AsBaNNiSr (#139) / ML-r²SCAN / E$_{form}$ -0.9 eV atom⁻¹
Ca$_{5}$Ta$_{4}$Zr (#123) / ML-r²SCAN / E$_{form}$ 0.2 eV atom⁻¹
AgBr$_{2}$Cs$_{4}$I (#10) / ML-r2SCAN+rVV10 / E$_{form}$ -1.4 eV atom⁻¹
Ge$_{7}$S (#10) / ML-HSE / E$_{form}$ 0.0 eV atom⁻¹
As$_{2}$BaCu$_{6}$ (#123) / ML-r²SCAN / E$_{form}$ -0.3 eV atom⁻¹
Sc4CoGe3Te8 (P-3m1) / ML-r2SCAN+rVV10 / E$_{form}$ -0.8 eV atom⁻¹
NaAsSeS (Cc) / ML-r²SCAN / E$_{form}$ -0.7 eV atom⁻¹
La$_{6}$S$_{2}$Se$_{3}$Si (#12) / ML-r2SCAN+rVV10 / E$_{form}$ -2.1 eV atom⁻¹